Estimated by a model fitted to DFT

- Pd5B2 (100)/Si2N2O (110) interface: estimated r2SCAN+rVV10 (remark: this method failed a lab check: work of separation) work of separation 2.5 J/m²
- I41/amd YSi2(001) on Fd-3m LaRu2(111): estimated r2SCAN+rVV10 work of separation 3.01 J/m²
- Fe3O4 (100)/PtCoO2 (0001) interface: estimated r2SCAN+rVV10 work of separation 3.35 J/m²